Learned estimates of DFT results for materials that may not exist (not first-principles results).

an ML model of a dielectric-dependent hybrid with spin–orbit coupling gives the interface of calcium hafnate with LaAl0.5Y0.5O3, strained to PbSnO3 (001) (remark: this method failed a lab check) a hole barrier from CaHfO3 into LaAl0.5Y0.5O3 of -0.41 eV.
ML-r2SCAN with HSE06 band edges predicts that Ge on O's site in Tm3AlO6 (space group Cmc21) (remark: further charges may be stable; 4f levels left out) has an acceptor ionization energy (0/−) of 3.67 eV.
ML-r2SCAN+U and HSE06 gives Mn13Al4Sb2Si2O28 (space group C2/m) a static relative permittivity of 10.5.
ML-r2SCAN+D4 predicts that the Bi4C3CaSe2Te8 (110) surface (space group P-4m2) has a surface formation energy of 0.28 J m⁻².
ML-r2SCAN+rVV10 predicts that Ge3H2S5 (space group P-1) has a shear elastic modulus of 8.6 GPa.
ML-r2SCAN+rVV10 with HSE06 band edges predicts that the monoclinic Ni3Sn4(100)/orthorhombic SrSi6N8(010) interface (remark: this method failed a lab check) has a Schottky barrier height for electrons of 2.63 eV.
ML-r2SCAN gives Al12Au6Ga (space group R-3) an incompressibility of 111 GPa.
ML-r2SCAN predicts that a dilute Al solute in Sr (space group Fm-3m) has an enthalpy of solution from the pure element of 0.21 eV.
an ML model of a dielectric-dependent hybrid with spin–orbit coupling gives the interface of Sr0.5Pb0.5TiO3 with sodium tantalate, strained to KNbO3 (001) (remark: this method failed a lab check) an electron barrier from Sr0.5Pb0.5TiO3 into NaTaO3 of 0.34 eV.
ML-r2SCAN gives TbNiAl (space group P-62m) a shear elastic modulus of 37.3 GPa.
an ML model of the study of adsorption in HSE06 (starting from r2SCAN+rVV10's structures) gives the (110) surface of Mn5Al2Si3 (space group F-43m) an E_ad of H using HSE06 of -0.63 eV.
ML-r2SCAN with hybrid band edges predicts that 4H-SiC covered by amorphous Ti0.6Ca0.4O1.6 (remark: a learned potential made the glass; this method failed a lab check) has an electron barrier from 4H-SiC into Ti0.6Ca0.4O1.6 of -0.27 eV.
an ML model of a dielectric-dependent hybrid with spin–orbit coupling gives the interface of β-Al1.25Ga0.75O3 with β-Al1.5Ga0.5O3, strained to β-AlIn0.25Ga0.75O3 (010) (remark: this method failed a lab check) a hole barrier from β-Al1.25Ga0.75O3 into β-Al1.5Ga0.5O3 of 0.07 eV.
ML-r2SCAN predicts that the N2S3Tb4 (001) surface (space group C2/m) has a surface formation energy of 0.75 J m⁻².
ML-r2SCAN gives CuGa3GeNi3Ta10 (space group P2_1/m) an estimated band gap E_g of 0.00 eV.
ML-r2SCAN gives Al2Li3O6Sc (space group P2_1/c) (remark: without LO-TO splitting) an ω_max(Γ) of 771 cm⁻¹.
ML-r2SCAN with HSE06 band edges predicts that Ho on AlGaN2(0001) (remark: this method failed a lab check; 4f levels left out) has a Schottky barrier height for electrons of 1.13 eV.
ML-r2SCAN+rVV10 predicts that BrClMn2Sn2 (space group Pmm2) has a ħω_p of 2.82 eV.
ML-r2SCAN+rVV10 with HSE06 band edges gives a Te_Sn center in MgSn5Te6 (space group C2/m) (remark: further charges may be stable) a trap level E_t − E_v (+/0) of 0.05 eV.
ML-r2SCAN gives amorphous La38Zr30Si21Al11 oxide (remark: a learned potential made the glass) a low-frequency dielectric constant of 17.9.
ML-r2SCAN+rVV10 predicts that the C12H15N5O5 (001) surface (space group P-1) has an ionisation energy of 5.60 eV.
an ML model of the study of a defect (r2SCAN, against HSE06's band edges) predicts that an Y_Zr center in zirconium oxide (space group Pca2_1) (remark: further charges may be stable) has a mid-gap defect formation energy in the most favourable chemical-potential limit of -0.14 eV.
ML-r2SCAN with HSE06 band edges gives Mg on Ga's site in CaLaGa3S7 (space group P21) (remark: further charges may be stable) an acceptor ionization energy (0/−) of 0.81 eV.
ML-r2SCAN+rVV10 with HSE06 band edges predicts that the cubic niobium(110)/rhombohedral MgB9N(0001) interface (remark: this method failed a lab check) has a Schottky barrier height for electrons of 0.83 eV.
ML-r2SCAN gives Na2Np2O7Sr (space group P-1) a hole effective mass of 6.8 m₀.
ML-r2SCAN+rVV10 gives S11Sb41Te44Zn4 glass (remark: a learned potential made the glass) a Young's modulus of elasticity of 21.6 GPa.
ML-r2SCAN+rVV10 gives the rhombohedral La4Ti3O12(01-12)/cubic thallium chloride (100) interface, lattice match 2 (remark: this method failed a lab check) a work of interfacial separation of 0.68 J m⁻².
ML-HSE06 with spin–orbit coupling gives Si0.875Ge0.125/Si0.21875Ge0.78125 on Ge(110) (remark: this method failed a lab check) a hole barrier from Si0.875Ge0.125 into Si0.21875Ge0.78125 of -0.35 eV.
ML-r2SCAN predicts that Sr3La3AlInGa (space group I4/mmm) has an E_f of -0.36 eV atom⁻¹.
ML-r2SCAN gives Ga42Mg8Rh4Sc3Sr7 (space group P2_1/c) a ħω_p of 2.67 eV.
ML-r2SCAN gives the W(K) alloy at 750 K a grain boundary segregation free energy of -2.70 eV.
ML-r2SCAN predicts that amorphous alumina with a largely disordered LuPt overlayer (remark: a learned potential made the glass; this method failed a lab check) has an effective work function (EWF) of 3.57 eV.